Surrogate-model predictions

Calculations on the I4/mcm Mo₅Si₃ (110)/P4/mbm YB₄ (001) interface with ML-predicted r2SCAN+rVV10 yield a work of separation W_sep of 3.73 J m⁻².
Calculations on R-3c Al2O3(0001) on Fm-3m ThO2(111) with ML-predicted r2SCAN+rVV10 yield a work of separation W_sep of 1.42 J m⁻².
Calculations on the Fd-3m LuRh₂ (100)/Fm-3m VN (100) interface with ML-predicted r2SCAN+rVV10 yield a work of separation W_sep of 2.4 J m⁻².
Calculations on Pmmn CuTe(001) on P-3m1 SrMg2N2(0001) with ML-predicted r2SCAN+rVV10 (remark: this method failed a lab check: work of separation) yield a work of separation W_sep of 0.57 J m⁻².